Estimates, from a fitted model

For each compound: ML-estimated formation enthalpy [eV per atom]; ML-estimated volume per atom [Å³ per atom]
InCl₅ = -0.90 30.0
Cs₂LiErCl₆ = -2.50 28.7
Hf₅Fe₃ = -0.23 17.63
KGa = -0.18 34.2
TbV₂ = 0.04 19.18
Li3FeO3 = -2.02 9.56
Yb6HgO10 = -3.34 13.73
FeGeCl₅ = -1.07 25.1